Estimated by a model fitted to DFT

surrogate r2SCAN+rVV10 predicts that P63/mmc CrSb(0001) on P42/mnm GeO2(100) (remark: this method failed a lab check: work of separation) has an interfacial work of separation of 1.23 J/m^2. surrogate r2SCAN+rVV10 gives Ba5Ta4O15(0001) on MgBe2N2(0001) an interfacial work of separation of 0.87 J/m^2.